ML estimates for possibly hypothetical materials

formula & method & remark & energy of formation ΔEf [eV per atom] \\
\hline
a-HfO₂-TiO₂-La₂O₃ (molar ratio 55.5:39.8:4.7) & ML-r2SCAN+rVV10 & a learned potential made the glass & -3.59 \\
a-Se₃₁Te₂₆Si₂₃Ge₂₀ & ML-r2SCAN+rVV10 & a learned potential made the glass & -0.12 \\
a-AlO₀.₄N₀.₇₄ & ML-r2SCAN+rVV10 & a learned potential made the glass & -1.96 \\
amorphous In88Mg9Al3 oxide & ML-r2SCAN+rVV10 & a learned potential made the glass & -1.90 \\
a-Te₆₆Na₃₄ & ML-r2SCAN+rVV10 & a learned potential made the glass & -0.31 \\
amorphous Ga54In46 oxide & ML-r2SCAN+rVV10 & a learned potential made the glass & -1.90 \\
a-Te₃₃Ag₂₈Ge₂₆Sb₁₃ & ML-r2SCAN+rVV10 & a learned potential made the glass & 0.07 \\
a-TiO₂-Al₂O₃ (molar ratio 86.4:13.6) & ML-r2SCAN+rVV10 & a learned potential made the glass & -3.28 \\
amorphous Si20As26Te35Se19 & ML-r2SCAN+rVV10 & a learned potential made the glass & -0.05 \\
a-Si₀.₅₂B₀.₄₈O₁.₀₁N₀.₅ & ML-r2SCAN+rVV10 & a learned potential made the glass & -2.10 \\
a-Al₂O₃-SiO₂-ZrO₂ (molar ratio 32.5:47.7:19.9) & ML-r2SCAN+rVV10 & a learned potential made the glass & -3.16 \\
a-TiO₂-Nb₂O₅-SiO₂ (molar ratio 71.5:11.7:16.8) & ML-r2SCAN+rVV10 & a learned potential made the glass & -3.13 \\
a-Te₄₁Si₃₁Pb₁₇As₁₁ & ML-r2SCAN+rVV10 & a learned potential made the glass & -0.03 \\
a-SnO₂-In₂O₃-SiO₂ (molar ratio 55.6:23.5:21) & ML-r2SCAN+rVV10 & a learned potential made the glass & -1.96 \\
Ti₇₄B₂₆ amorphous alloy & ML-r²SCAN & a learned potential made the glass & -0.21 \\
amorphous Al53Si38Zr9 oxide & ML-r2SCAN+rVV10 & a learned potential made the glass & -3.12 \\